Surrogate-model predictions

When interstitial F next to interstitial Li in monoclinic HfO2 is calculated with ML-estimated HSE06 (remark: shallow levels aren't counted), the ε(0/-2) above the valence band maximum is 5.68 eV.